Approximate values from a learned model for real and hypothetical materials (not simulated directly):

Calculations on In0.125Ga0.875As/In0.0625Al0.3125Ga0.625P on In0.125Ga0.875As(001) with ML-HSE06 + spin-orbit coupling (remark: this method failed a lab check) yield a hole barrier from In<sub>0.125</sub>Ga<sub>0.875</sub>As into In<sub>0.0625</sub>Al<sub>0.3125</sub>Ga<sub>0.625</sub>P of 0.44 eV.